Surrogate-model predictions

Calculations on LaSn₃ (110)/CdO (100) with ML-estimated r2SCAN+rVV10 (remark: this method failed a lab check: work of separation) yield a separation work of 1.37 J/m².
Calculations on YGe₃ (010)/BaH₂ (100) with ML-estimated r2SCAN+rVV10 (remark: this method failed a lab check: work of separation) yield a separation work of 1.4 J/m².
Calculations on Im-3m Cr(110) on P4mm PbTiO3(100) with ML-estimated r2SCAN+rVV10 (remark: this method failed a lab check: work of separation) yield a separation work of 2.28 J/m².
With ML-estimated r2SCAN+rVV10, we obtain for TiC (100)/bcc W (100) a separation work of 6.27 J/m².